# Output of a DFT surrogate for known or invented materials

Ir(001) on top of β-silicon nitride-type Si$_{3}$N$_{4}$(10$\bar{1}$0)
functional: ML-r2SCAN+rVV10 with HSE06 band edges
electron barrier: 3.82 eV

glassy Se$_{58}$Si$_{16}$S$_{16}$Ge$_{10}$
functional: ML-r2SCAN with HSE06's shift
remark: a learned potential made the glass; this method failed a lab check
predicted Tauc gap: 1.91 eV

Sr$_{3}$MoO$_{6}$ (R$\bar{3}$), Zr$_{Mo}$ defect
functional: an ML model of the study of a defect (r2SCAN, against HSE06's band edges, with one trapped carrier's self-interaction removed)
remark: further charges may be stable
defect's formation energy in mid-gap, under the growth that favours it: 1.68 eV

glassy Ge$_{46}$Te$_{32}$Cu$_{22}$
functional: ML-r2SCAN+rVV10
remark: a learned potential made the glass
Young's modulus: 45.0 GPa

ZnCaO2 (I-42d)
functional: ML-HSE06 hybrid DFT
predicted band gap: 3.70 eV

Hf(0001) on top of Al-terminated Ti$_{2}$AlC(0001)
functional: ML-r2SCAN+rVV10
remark: this method failed a lab check
work of separation: 3.54 J/m²

cubic ScPd$_{3}$(110) contact on tetragonal Ga$_{2}$AsP(100) [zincblende (110)]
functional: ML-r2SCAN+rVV10 with HSE06 band edges
remark: this method failed a lab check
electron barrier: 1.18 eV

lithium gallate (LiGaO$_{2}$) (Pnma), (1 0 1) surface plane
functional: ML-r2SCAN+rVV10
ionization potential: 5.70 eV